rhombohedral CsThSbTe [R3m], antimony hopping between interstitial positions, ion charge: 1, path: the easiest
functional: ML-r2SCAN on a learned potential's paths
diffusion energy barrier: 0.56 eV

orthorhombic ZnAl₂SnO₅ [Pca2₁], zinc hopping between interstitial positions, ion charge: 1, path: the easiest
functional: ML-HSE06 on a learned potential's paths
diffusion energy barrier: 0.63 eV

trigonal Y₆BeHg₇Te₁₇ [P3̄], tellurium hopping between interstitial positions, path: the easiest
functional: ML-r2SCAN+rVV10 on a learned potential's paths
diffusion energy barrier: 0.52 eV

Ti3PbW2 [P-42c], Ti migration by the vacancy mechanism, path: the easiest
functional: ML-r2SCAN on a learned potential's paths
diffusion energy barrier: 0.90 eV

orthorhombic Y₃MgIn [Cmcm], yttrium hopping between interstitial positions, path: the easiest
functional: ML-r2SCAN on a learned potential's paths
diffusion energy barrier: 0.36 eV

cubic PaVSiO₇ [P2₁3], silicon vacancy diffusion, ion charge: 2, path: the easiest
functional: ML-HSE06 on a learned potential's paths
diffusion energy barrier: 2.15 eV

melilite-type Ba₂FeGe₂O₇, barium hopping between interstitial positions, ion charge: 2, path: the easiest
functional: ML-HSE06 on a learned potential's paths
diffusion energy barrier: 0.86 eV

tetragonal IrO(NO₃)₂ [P4₁], nitrogen vacancy diffusion, ion charge: 2, path: the easiest
functional: ML-HSE06 on a learned potential's paths
diffusion energy barrier: 1.35 eV

Ti [Im-3m], Ti migration by the vacancy mechanism, path: the easiest
functional: ML-r2SCAN on a learned potential's paths
diffusion energy barrier: 0.32 eV

monoclinic GeTa₂O₆ [C2/c], oxygen vacancy diffusion, ion charge: -2, path: the easiest
functional: ML-HSE06 on a learned potential's paths
diffusion energy barrier: 1.09 eV

orthorhombic BaTa₂O₆ [C222₁], oxygen vacancy diffusion, ion charge: -2, path: the easiest
functional: ML-r2SCAN on a learned potential's paths
diffusion energy barrier: 0.89 eV

triclinic HfTaC₂ [P1̄], carbon vacancy diffusion, path: the easiest
functional: ML-r2SCAN on a learned potential's paths
diffusion energy barrier: 3.84 eV

ZnZrO3 [R-3], Zn migration by the interstitial mechanism, charge: 2, path: the easiest
functional: ML-r2SCAN+U on a learned potential's paths
diffusion energy barrier: 1.33 eV

U4InCuPd2S10 [P1], In migration by the vacancy mechanism, charge: 1, path: the easiest
functional: ML-HSE06 on a learned potential's paths
diffusion energy barrier: 0.99 eV

cubic AlN [F4̄3m], aluminum vacancy diffusion, ion charge: 3, path: the easiest
functional: ML-r2SCAN on a learned potential's paths
diffusion energy barrier: 2.34 eV

orthorhombic BaZnF₄ [Cmc2₁], fluorine hopping between interstitial positions, ion charge: -1, path: the easiest
functional: ML-r2SCAN+U on a learned potential's paths
diffusion energy barrier: 0.16 eV

monoclinic NdCrOS₂ [C2/m], oxygen vacancy diffusion, ion charge: -2, path: the easiest
functional: ML-HSE06 on a learned potential's paths
diffusion energy barrier: 1.45 eV

orthorhombic SrCaZnSb₂ [Cmc2₁], zinc hopping between interstitial positions, ion charge: 3, path: the easiest
functional: ML-HSE06 on a learned potential's paths
diffusion energy barrier: 0.68 eV

Sr9Ca9Mn4N16 [Pbcn], Sr migration by the vacancy mechanism, charge: 2, path: the easiest
functional: ML-r2SCAN on a learned potential's paths
diffusion energy barrier: 1.20 eV

orthorhombic ScCu₃ [Pmmn], copper vacancy diffusion, path: the easiest
functional: ML-r2SCAN on a learned potential's paths
diffusion energy barrier: 0.61 eV

Ce6ZnSi2S14 [P3], Zn migration by the vacancy mechanism, charge: 3, path: the easiest
functional: ML-r2SCAN+rVV10 on a learned potential's paths
diffusion energy barrier: 1.13 eV

monoclinic C₁₄H₁₂CoN₄O₂ [C2/c], oxygen vacancy diffusion, ion charge: -2, path: the easiest
functional: ML-r2SCAN on a learned potential's paths
diffusion energy barrier: 1.52 eV

trigonal CaRu₂O₆ [P3̄1m], calcium hopping between interstitial positions, ion charge: 2, path: the easiest
functional: ML-HSE06 on a learned potential's paths
diffusion energy barrier: 1.05 eV

orthorhombic K₂LiInTe₄As₄ [Cmce], arsenic vacancy diffusion, ion charge: -3, path: the easiest
functional: ML-r2SCAN on a learned potential's paths
diffusion energy barrier: 0.71 eV